A fitted model's guesses for real and hypothetical materials (not calculations):

crystal  theory  remark  predicted band gap excluding tail states [eV]
a-Ge29Si12S59 (at.%)  ML-r2SCAN+D3  a learned potential made the glass  2.24